Values estimated by a neural network (not simulated directly).

Calculations on In0.8125Al0.1875P/In0.875Ga0.125As0.3125P0.6875 on GaAs(001) with ML-HSE06 with spin–orbit coupling (remark: this method failed a lab check) yield a conduction band lineup (In0.875Ga0.125As0.3125P0.6875 measured from In0.8125Al0.1875P) of -0.39 eV.
With ML-r²SCAN, we obtain for Ca5TaN5 (Pbcm) an average lattice thermal conductivity κL at room temperature without isotope scattering (Boltzmann transport equation, r2SCAN) of 4.2 W/mK.
Calculations on the interface between Pt2Si and 6H-SiC(0001) with ML-r²SCAN yield a specific interface energy γi of 1.35 J m-2.
Calculations on the interface between RhSi and diamond(111) with ML-r²SCAN with HSE06 band edges (remark: this method failed a lab check) yield an n-type SBH of 4.45 eV.
With ML-r²SCAN, we obtain for the germanium–titanium anti-site defect pair in TiGe2 (Fddd) (charge: 0) a formation energy of a close antisite pair of 3.47 eV.
Calculations on the interface of β-Al1.25In0.25Ga0.5O3 with β-Al0.5In0.25Ga1.25O3 grown on β-Al0.75Ga1.25O3(−201) with an ML model of a dielectric-dependent hybrid with spin–orbit coupling (remark: this method failed a lab check) yield a valence band lineup (β-Al1.25In0.25Ga0.5O3 measured from β-Al0.5In0.25Ga1.25O3) of -0.27 eV.
With ML-r²SCAN+rVV10, we obtain for a film of GeTe(11-20) (R3m) on ZrS2(0001) (P-3m1) (remark: this method failed a lab check) a W_sep of 0.27 J m-2.
Calculations on amorphous SiO2/HfO2 with an oxide layer of 50% P and 50% Sr with ML-r²SCAN (remark: a learned potential made the glass; this method failed a lab check; the HfO2 is largely crystalline) yield a ΔVt of -0.692 V.
Calculations on Hf12Th4As6C11 (C2/m) with ML-GGA-PBEsol yield a predicted E_gap of 0.00 eV.
Calculations on the interface of AlxGa1−xSb (x = 0.6875) with In0.0625Ga0.9375As0.25Sb0.75 grown on GaSb(001) with ML-HSE06 with spin–orbit coupling (remark: this method failed a lab check) yield a conduction band lineup (In0.0625Ga0.9375As0.25Sb0.75 measured from Al0.6875Ga0.3125Sb) of -0.77 eV.
Calculations on a film of LiPb(10-11) (R-3m) on Ba2CaWO6(001) (I4/m) with ML-r²SCAN+rVV10 with HSE06 band edges (remark: this method failed a lab check) yield an n-type SBH of 0.32 eV.
With ML-HSE06+D3, we obtain for La3AuSiS7 (P63) (remark: without LO-TO splitting) a highest Γ-point phonon frequency of 547 cm^-1.